Estimated by a model fitted to DFT

Compound, Symmetry, Case, Functional, Remark, Result
bixbyite In2O3, "Ia-3, No. 206", Sn-on-In substitution next to a Hf-on-In substitution (SnIn–HfIn), ML-predicted HSE06 hybrid DFT, -, binding energy (positive if they attract) (Fermi level at the conduction band's bottom) -0.34 eV
quartz (SiO2), "P3221, No. 154", S-on-O substitution next to a Hf-on-Si substitution (SO–HfSi), estimated HSE06 hybrid DFT, -, binding energy (positive if they attract) (Hf_Si(0) + S_O(+2) + 2 h⁺ → Hf_Si–S_O(+4)) 2.55 eV
4H-SiC, -, Be-on-Si substitution next to an As-on-C substitution (BeSi–AsC), estimated HSE06 hybrid DFT, -, binding energy (positive if they attract) (As_C(+1) + Be_Si(-1) → As_C–Be_Si(0)) 1.52 eV
Si, -, K interstitial defect next to a C interstitial defect (K_i–C_i), ML-predicted HSE06 hybrid DFT, -, binding energy (positive if they attract) (C_i(-1) + K_i(+1) → C_i–K_i(0)) 1.1 eV
alpha-Al2O3, R-3c, Fe on Al's site next to Fe on Al's site, ML-estimated HSE06 hybrid DFT, -, binding energy (positive if they attract) (Fermi level at the conduction band's bottom) -0.81 eV
MgO, -, Re-on-Mg substitution next to a Na-on-Mg substitution (ReMg–NaMg), ML-HSE06 hybrid DFT, -, binding energy (positive if they attract) (between neutral defects) 5.11 eV
beta-Ga2O3, "C2/m, No. 12", Fe interstitial defect next to a Si-on-Ga substitution (Fe_i–Si_Ga), surrogate HSE06 hybrid DFT, -, binding energy (positive if they attract) (Fermi level at mid-gap) -0.51 eV
ferroelectric orthorhombic HfO2, -, Ni interstitial defect next to a Zr-on-Hf substitution (Ni_i–Zr_Hf), ML-HSE06 hybrid DFT, shallow levels aren't counted, transition level below conduction band (-1/-2) 0.72 eV